Surrogate-model predictions

ML-predicted HSE06 run on cubic Y2O3 [Ia-3], nearest-neighbor pair of interstitial hydrogen and a Ti_Y substitution (remark: shallow levels aren't counted) finished: transition level below conduction band (+2/0) = 2.45 eV
surrogate HSE06 run on monoclinic ZrO2, complex of C replacing an O atom and In replacing a Zr atom (remark: shallow levels aren't counted) finished: +2/+1 transition level relative to the CBM (downward) = 2.03 eV
estimated HSE06 run on α-Al2O3, C substituting for O next to a Sr atom occupying an Al site (remark: shallow levels aren't counted) finished: E_C − ε(+1/-1) = 4.23 eV
ML-HSE06 run on Hf0.5Zr0.5O2 in hafnia's polar orthorhombic form, with Hf and Zr in alternate (001) planes, scandium substituting for hafnium paired with tellurium on the oxygen site (remark: shallow levels aren't counted) finished: ε(+5/+3) measured down from the conduction band edge = 4.49 eV
ML-predicted HSE06 run on diamond (C), Cl at an interstitial site and interstitial Cr side by side (remark: shallow levels aren't counted) finished: +1/0 level below the conduction band minimum = 1.62 eV
ML-predicted HSE06 run on wurtzite GaN, complex of an extra, interstitial gallium atom and a gallium atom at an interstitial site (remark: shallow levels aren't counted) finished: transition level below conduction band (+5/+4) = 2.36 eV
surrogate HSE06 run on 4H-SiC [P63mc], Cl_C substitution next to a sulfur atom occupying a carbon site (remark: shallow levels aren't counted) finished: +1/0 transition level relative to the CBM (downward) = 0.25 eV
ML-estimated HSE06 run on bixbyite Sc2O3, single Ta atom replacing Sc immediately neighbouring Se occupying one O site (remark: shallow levels aren't counted) finished: CBM-referenced depth of ε(-1/-2) = 0.26 eV
surrogate HSE06 run on β-Si3N4, Zn occupying one Si site paired with substitutional Sn on the Si site at nearest-neighbour distance (remark: shallow levels aren't counted) finished: energy of the -1/-2 transition below the conduction band bottom = 4.18 eV
ML-predicted HSE06 run on zinc-blende ZnS, Ge in place of one Zn atom beside Cl replacing a S atom (remark: shallow levels aren't counted) finished: distance of the +1/-1 level below the conduction band = 0.03 eV
surrogate HSE06 run on hafnon (HfSiO4), Cu interstitial with Sc on the Hf sublattice as its nearest neighbour (remark: shallow levels aren't counted) finished: +1/0 level below the conduction band minimum = 4.4 eV
ML-estimated HSE06 run on bixbyite In2O3, first-neighbour pair formed by an extra O atom between lattice sites and the Y-on-In substitution (remark: shallow levels aren't counted) finished: +2/+1 level below the conduction band minimum = 1.93 eV
ML-HSE06 run on rutile SnO2 [P42/mnm], Cd on Sn's site next to N on O's site (remark: shallow levels aren't counted) finished: +3/+2 thermodynamic level below the CBM = 1.73 eV
ML-HSE06 run on diamond-cubic Ge, P_Ge-Li_i complex (remark: shallow levels aren't counted) finished: charge transition level (+2/0) below the conduction band minimum = 0.2 eV
ML-estimated HSE06 run on rutile TiO2, Sr on Ti's site next to interstitial H (remark: shallow levels aren't counted) finished: distance of the +1/-1 level below the conduction band = 2.69 eV
ML-HSE06 run on monoclinic HfO2, Nb on Hf's site next to Zr on Hf's site (remark: shallow levels aren't counted) finished: 0/-1 transition level relative to the CBM (downward) = 1.19 eV